Machine-learning estimates, not calculations

When the Y_Si-O_i complex in zinc-blende SiGe (F-43m) (an ordered alloy) is calculated with ML-predicted HSE06, the binding energy associated with Y_Si(+1) + O_i(0) → Y_Si–O_i(+1) is 0.62 eV.
We ran surrogate HSE06 on Te_int in the 0 charge state in AlAs (zinc-blende) and found that its rate-limiting migration barrier is 1.14 eV.
When cadmium hopping via vacancies in SiC (P63mc) (4H, on C's site, paired with a vacancy of C, charge -2) is calculated with ML-estimated HSE06, the diffusion barrier is 4.62 eV.
When the Nb_Si-Sn_Si pair in β-Si3N4 is calculated with estimated HSE06, the binding energy at E_F = mid-gap is 0.07 eV.
We ran ML-estimated HSE06 on Be replacing a Ga atom next to interstitial F in zinc-blende GaP (F-43m) and found that its binding energy with the Fermi level at the valence band's top is 1.01 eV.
When the Si vacancy paired with interstitial Cu in diamond cubic Si (Fd-3m) is calculated with ML-estimated HSE06 (remark: shallow levels aren't counted), the thermodynamic +1/0 level above the valence band is 0.23 eV.
We ran estimated r2SCAN on Te migration by the vacancy mechanism in Al2O3 (R-3c) (corundum, on O's site, paired with a vacancy of O, charge 0) and found that its migration barrier is 5 eV.
When a nearest-neighbor pair of an extra, interstitial O atom and interstitial Ga in β-Ga2O3 is calculated with ML-predicted HSE06, the binding energy evaluated at mid-gap is 1.2 eV.
When La on the Ge site paired with Si in place of one Ge atom in α-quartz GeO2 (P3121) is calculated with surrogate HSE06, the association energy for La_Ge(+2) + Si_Ge(0) → La_Ge–Si_Ge(+2) is 0.56 eV.
When Nb occupying one Zr site immediately neighbouring the Mn_i defect in monoclinic ZrO2 is calculated with ML-estimated HSE06 (remark: shallow levels aren't counted), the ε(0/-1) referenced to the valence band edge is 4.38 eV.
When As on a lattice site paired with a vanadium interstitial in C (#227) is calculated with surrogate HSE06 (remark: shallow levels aren't counted), the transition level above valence band (0/-1) is 5.17 eV.
When the O_i defect adjacent to the Ag-on-Si substitution in alpha-quartz SiO2 (P3221) is calculated with ML-estimated HSE06, the binding energy (positive if they attract) (Ag_Si(0) + O_i(+1) → Ag_Si–O_i(+1)) is 2.46 eV.